## tetragonal intermetallic NiRh(101) surface (space group No. 123)
ML-r²SCAN results
surface energy γ: 2.09 J/m^2